| compound | symmetry | case | method | remark | result |
|---|---|---|---|---|---|
| CoTa2S6 | Pm | - | ML-r2SCAN+rVV10 | - | plasma frequency 1.4 eV |
| BaY2Si2O7F2 | P-1 | K on Ba's site, in the growth that favours it most | ML-r2SCAN with HSE06 band edges | further charges may be stable | defect formation energy with EF halfway between the VBM and CBM -0.8 eV |
| SrIr3B | Cm | (1 1 0) surface plane | ML-r²SCAN | - | adsorption energy of OOH calculated with the r²SCAN functional 1.8 eV |
| amorphous Ta46Mg30Si24 oxide | - | - | an ML model of a learned potential | - | specific mass 5.2 g/cc |
| Ni/Ga2AsSb(110) Schottky junction | - | - | ML-r2SCAN with HSE06 band edges | this method failed a lab check | Schottky barrier height for electrons 0.1 eV |
| amorphous Ti63S37 oxide | - | - | ML-r2SCAN+rVV10 | a learned potential made the glass | energy of formation from the elements -2.7 eV/atom |
| C8H6AuN3 | P21/c | - | ML-HSE06 | - | predicted band gap Eg 3.7 eV |
| Y9Al3N2 | P-3m1 | - | ML-r²SCAN | - | formation energy per atom -0.8 eV/atom |
| Co9RuRh3W3O24 | R-3 | neutral W vacancy, W-rich | ML-r²SCAN | - | formation energy 6.4 eV |
| SrCuIr3O9 | P212121 | (0 0 1) surface plane | ML-RPBE | - | ΔE_ads(OH) at the RPBE level 0.3 eV |
| In0.4375Ga0.5625As0.9375Sb0.0625/In0.5Al0.5As0.9375Sb0.0625, strained to In0.9375Ga0.0625P (001) | - | - | ML-HSE06 + spin-orbit coupling | this method failed a lab check | valence band discontinuity ΔEv (positive if higher in In0.4375Ga0.5625As0.9375Sb0.0625) 0.2 eV |
| KBe2GaSe4 | I-42m | (1 0 2) surface plane, from the bulk band edges | ML-HSE06 | - | ionization potential (IP) 5.7 eV |